ML estimates for known or invented materials (not simulated directly)

Calculations on non-crystalline Ge₀.₃₇Sn₀.₃Zn₀.₁₉La₀.₁₄O₁.₇₄ with ML-r2SCAN+rVV10 (remark: a learned potential made the glass) yield a tensile modulus of 91 GPa.
With ML-r2SCAN+D3, we obtain for non-crystalline S₁₀Sb₂₆Si₇Te₅₇ (remark: a learned potential made the glass) a form. energy of -0.05 eV atom⁻¹.
Calculations on Mg₂Rh₃PtGe₄ (P4̄m2) with ML-r²SCAN yield a G of 30.1 GPa.
Calculations on the Ru (0001)/WSi₂ (101) interface with ML-r2SCAN+rVV10 (remark: this method failed a lab check) yield an interface separation energy of 4.66 J/m^2.
With ML-LDA, we obtain for La₃AlN (Cmcm) a bulk elastic modulus of 64 GPa.
With ML-r2SCAN+rVV10, we obtain for the Cu (001)/TeO₂ (101) interface (remark: this method failed a lab check) an interface separation energy of 0.89 J/m^2.
Calculations on a LaMg₁₂(110) slab (I4/mmm) with ML-r²SCAN yield an electron work function of 3.54 eV.
With ML-r2SCAN+rVV10 with HSE06 band edges, we obtain for interstitial Pb in Cs2PbCd2Se4 (C2/m) (in the growth that favours it most) (remark: further charges may be stable) a formation energy with the Fermi level at midgap of 1.66 eV.
With ML-r²SCAN, we obtain for a ZrNdRhCaO₆(001) slab (P2₁) (remark: 4f levels left out) a VBM depth below vacuum of 3.97 eV.
Calculations on Rb2GeBr4 (P-1) with ML-r2SCAN+rVV10 yield a mh* of 3.3 mₑ.
With ML-HSE, we obtain for Na₂AgScI₆ (Fm3̄m) a predicted bandgap energy of 3.00 eV.
Calculations on non-crystalline Si₀.₇₇Sr₀.₁₂Ge₀.₁₁OxNy (N/(N+O) = 0.34) with ML-r²SCAN (remark: a learned potential made the glass) yield a static relative permittivity εr of 7.09.
Calculations on non-crystalline Si₀.₇₈Mg₀.₁₇Sr₀.₀₅OxNy (N/(N+O) = 0.4) with ML-r²SCAN (remark: a learned potential made the glass) yield a predicted electronic band gap taking tail states into account of 3.43 eV.
With ML-r2SCAN+rVV10, we obtain for Na₃PN₂F₁₄ (Cmc2₁) a predicted bandgap energy of 3.91 eV.
With ML-r2SCAN+rVV10, we obtain for Tl₂MnSnTe₄ (I4̄2m) (absolute temperature 300 K) a κL (isotopically pure) of 0.40 W/(m K).
With ML-r2SCAN+rVV10 with HSE06 band edges, we obtain for P6₃/mmc PtSb (101̄0) on an I4mm BaSrTi₂O₆ (110) [perovskite (100)] substrate (remark: this method failed a lab check) a Schottky barrier Φn of 0.56 eV.
With ML-r²SCAN, we obtain for the interface between Ta₂AlC and Si (001), with Ge segregation an interfacial energy of 0.89 J/m^2.
With ML-r²SCAN, we obtain for a neutral missing Se atom in Mg₂SnSe₄ (P2₁/c) (in the selenium-rich limit) a defect formation energy of 1.29 eV.
With ML-r2SCAN+rVV10, we obtain for amorphous Te60Sn23Zr17 oxide (remark: a learned potential made the glass) a mass density (ρ) of 5.55 g/cm3.
Calculations on interstitial Cr in AlCrP2 (R3m) with ML-r2SCAN with HSE06 band edges (remark: further charges may be stable) yield an E(0/+) - E_VBM of 1.10 eV.
Calculations on IrPt on amorphous Al2O3 with 2 O/nm² between them with ML-r²SCAN (remark: a learned potential made the glass) yield an unrelaxed interfacial separation energy per unit area of 1.54 J/m^2.
With ML-r2SCAN+U+rVV10, we obtain for NH₄Rh(NH₃)O(PO₄) (P2₁) an average electron effective mass of 12.9 mₑ.
Calculations on Fm3̄m Pt (111) on a F4̄3m InSb (110) substrate, coincidence cell 3 with ML-r2SCAN+rVV10 with HSE06 band edges (remark: this method failed a lab check) yield a Schottky barrier Φn of -0.28 eV.
With ML-r²SCAN, we obtain for V6GaFe4Si2Ge (P-62m) a predicted bandgap energy of 0.00 eV.